Formula & Symmetry & Method & Result \\
\hline
La2Nb2PdN2F16 & C2/m & ML-DD-r2SCANH & E_g^dir − E_g (DD-r2SCANH) 0.000 eV \\
Pm-3m NiAl(110)/Pm-3n Nb3Pt(100) junction, lattice match 3 & - & ML-r2SCAN+rVV10 & Φ(film) − Φ(substrate) 0.59 eV \\